* orthorhombic Be2Pt [Immm]: ML-r2SCAN meta-GGA plasma frequency 6.44 eV
* cubic Bi3In6Pd5Ti6 [Im-3]: ML-r2SCAN meta-GGA ħω_p (r²SCAN) 1.73 eV
* monoclinic FeHfSr2Zr2 [C2/m]: ML-r2SCAN meta-GGA plasma frequency 2.08 eV
* tetragonal Fe2PdW2 [P4/mbm]: ML-r2SCAN meta-GGA plasma frequency 3.08 eV
* tetragonal AsGe5Y8 [I-4]: ML-r2SCAN meta-GGA plasma frequency 1.50 eV
* cubic N3V2Zr2 [Fm-3m]: ML-r²SCAN, from the Fermi surface ⟨ωp⟩ 3.57 eV
* Sc8As5 [C2/m]: ML-r2SCAN meta-GGA plasma frequency 1.64 eV
* trigonal Au2BaGe2Y [P3m1]: ML-r2SCAN meta-GGA plasma frequency 3.11 eV